Properties predicted by machine learning for materials that may not exist:

According to ML-DFT (r2SCAN), rhombohedral Zr2Hf3Mn (space group R-3m) has a ΔE_f of 0.01 eV atom⁻¹. According to ML-DFT (r2SCAN), a neutral Ir vacancy in IrZn7 (space group Fm-3m) (Ir-rich) has a formation energy of 1.18 eV. According to ML-r2SCAN+U, orthorhombic LaMnF6 (space group Pnma) has an average electron effective mass of 8.9 m₀. At the ML-DFT (r2SCAN) level, amorphous Al-Zr-C-Fe (13 at.% Zr, 7 at.% C and 5 at.% Fe, balance Al) (remark: a learned potential made the glass; the modulus is about 15% above a fully relaxed glass's) shows an elastic modulus of 113 GPa. At the ML-r2SCAN+rVV10 level, triclinic RbCdGeAs2 (space group P-1) shows a rigidity modulus of 16.3 GPa. According to ML-DFT-PBEsol, the (01-13) surface of La7CuAgTe2 (space group P-3m1) has a surface energy of 0.73 J/m2. According to ML-r2SCAN+U, monoclinic MnAlF4 (space group P21/c) (for T = 300 K) has a lattice thermal conductivity without isotope scattering of 4.8 W/(m K). According to ML-DFT (r2SCAN), a (01-12)-oriented trigonal Rb3Ac(AsO4)2 surface (space group P-3m1) (from the bulk band edges) has a valence band maximum below the vacuum level of 5.85 eV. At the ML-DD-RSH-CAM level, Va(P) in monoclinic Al2Ga3P5 (space group P21/c) (remark: further charges may be stable) shows a (0/1-) acceptor level above the valence band of 1.46 eV. According to ML-DFT (r2SCAN), amorphous Si-Ni-B-Ti (26 at.% Ni, 18 at.% B and 7 at.% Ti, balance Si) (remark: a learned potential made the glass; the modulus is about 15% above a fully relaxed glass's) has an elastic modulus of 137 GPa. At the ML-DFT (r2SCAN) level, rhombohedral Mn4C2S (space group R-3m) shows a bulk modulus of 108 GPa. At the ML-DFT (r2SCAN) level, the a-SiO2/a-HfO2 heterostructure with a ternary oxide interlayer of 75 cation% Pb and 25 cation% Ti (remark: a learned potential made the glass; this method failed a lab check; the HfO2 is largely crystalline) shows a threshold voltage shift ΔV_th of -0.736 V. At the ML-hybrid DFT (HSE06) level, the (111) facet of cubic BaPbF6 (barium hexafluoroplumbate) (space group Fm-3m) (from the bulk band edges) shows a valence band maximum below the vacuum level of 10.79 eV. According to ML-DFT (r2SCAN), tetragonal Li4HfGeO6 (space group P4bm) has a m_h of 1.97 m₀. At the ML-DFT (r2SCAN) level, Va(P)⁰ in cubic YCo4P12 (space group Im-3) (μ_P at the P-rich limit) shows a formation energy of 1.68 eV. At the ML-r2SCAN+rVV10 level, amorphous Al47La31Zr22 oxide (remark: a learned potential made the glass) shows an elastic modulus of 109 GPa. According to ML-r2SCAN+rVV10, amorphous Ga65Si35 oxynitride with 50% N (remark: a learned potential made the glass) has an elastic modulus of 141 GPa. At the ML-r2SCAN+rVV10 level, hexagonal DyHBr2 (space group P63/mmc) (remark: 4f levels left out) shows a predicted band gap E_g of 4.12 eV. At the ML-r2SCAN+rVV10 level, cubic KHgF3 (110) covered by cubic TlBr (110) (remark: this method failed a lab check) shows a W_sep of 0.63 J/m2. At the ML-DFT (r2SCAN) level, LaDy8Cu2NiRh3 (space group Cmcm) shows a bulk modulus of 70 GPa. At the ML-r2SCAN+rVV10 with HSE06 band edges level, the B2 TmTl (100)/tetragonal SnO (001) contact (remark: this method failed a lab check; 4f levels left out) shows a Schottky barrier to the conduction band of -0.10 eV. At the ML-r2SCAN+rVV10 level, Ti21Ga9Te42Se (space group R-3m) shows a rigidity modulus of 22.6 GPa. At the ML-r2SCAN+rVV10 with HSE06 band edges level, a rhombohedral RbSmO2 (10-14)/cubic Si (110) heterostructure, coincidence cell 2 (remark: 4f levels left out) shows a VBO (RbSmO2 − Si) of -2.30 eV. At the ML-r2SCAN+rVV10 level, monolayer SnO on Ti3C2Cl2 shows an unrelaxed separation energy per unit area of 0.19 J/m2.